Surrogate-model predictions

GaSb(110) covered by CaCl2(010) by ML-r²SCAN+rVV10 -> work of separation 0.7 J/m^2
Si(111) covered by Ni2In3(10-10) by ML-r²SCAN+rVV10 (remark: this method failed a lab check: work of separation) -> work of separation 2.6 J/m^2
Hf(0001) on YSi(010) (CrB structure) by ML-r²SCAN+rVV10 (remark: this method has passed no lab check, and failed one on pairs that react) -> work of separation 2.3 J/m^2
NaHoS2(0001) covered by CoSi2(111) by ML-r²SCAN+rVV10 (remark: this method failed a lab check: work of separation) -> work of separation 0.7 J/m^2
RbAu(110) covered by Ti5Se4(110) by ML-r²SCAN+rVV10 (remark: this method failed a lab check: work of separation) -> work of separation 0.9 J/m^2
cubic GeTe(100) covered by CuAl2(211) by ML-r²SCAN+rVV10 (remark: this method failed a lab check: work of separation) -> work of separation 1.1 J/m^2
GaS(0001) covered by Rh(110) by ML-r²SCAN+rVV10 (remark: this method failed a lab check: work of separation) -> work of separation 1.3 J/m^2
MgBe2N2(0001) covered by Ru7B3(0001) by ML-r²SCAN+rVV10 (remark: this method failed a lab check: work of separation) -> work of separation 2.5 J/m^2
WN(0001) covered by YH2(111) by ML-r²SCAN+rVV10 -> work of separation 4.4 J/m^2
TaB(111) covered by Sc3InN(100) by ML-r²SCAN+rVV10 -> work of separation 3.4 J/m^2
R-3m KLaTe2(10-14) on P63/mmc BaAgSb(10-10) by ML-r²SCAN+rVV10 -> work of separation 0.7 J/m^2
Fm-3m TaC(100) on F-43m AlSb(110) by ML-r²SCAN+rVV10 (remark: this method failed a lab check: work of separation) -> work of separation 0.9 J/m^2
PdHg(101) covered by Cr3Si(100) by ML-r²SCAN+rVV10 -> work of separation 2.8 J/m^2
cubic ZrO2(110) covered by Nb3Pt(110) by ML-r²SCAN+rVV10 (remark: this method failed a lab check: work of separation) -> work of separation 2.9 J/m^2
Im-3m Mo(100) on Fm-3m KBr(110) by ML-r²SCAN+rVV10 (remark: this method failed a lab check: work of separation) -> work of separation 0.6 J/m^2
Bi2Se3(0001) covered by Ni3P(110) by ML-r²SCAN+rVV10 (remark: this method failed a lab check: work of separation) -> work of separation 0.9 J/m^2
BiInO3(010) covered by Ta(110) by ML-r²SCAN+rVV10 (remark: this method failed a lab check: work of separation) -> work of separation 3.9 J/m^2
I41md NbAs(001) on P4/nmm ThOTe(001) by ML-r²SCAN+rVV10 (remark: this method failed a lab check: work of separation) -> work of separation 1.7 J/m^2
tetragonal HfO2(001) covered by InGaSb2(100) [zincblende (110)] by ML-r²SCAN+rVV10 -> work of separation 0.3 J/m^2
TaB(010) covered by CoGe2(110) by ML-r²SCAN+rVV10 -> work of separation 4.7 J/m^2
LaRh(001) covered by Zr3AlN(001) by ML-r²SCAN+rVV10 -> work of separation 2.6 J/m^2
BaSi2O5(100) covered by CuTe(001) by ML-r²SCAN+rVV10 (remark: this method failed a lab check: work of separation) -> work of separation 0.2 J/m^2
Mg(10-10) covered by NiSi(011) by ML-r²SCAN+rVV10 -> work of separation 2.7 J/m^2
Lu2WO6(100) covered by TiO2(112) [I41/amd] by ML-r²SCAN+rVV10 -> work of separation 1.6 J/m^2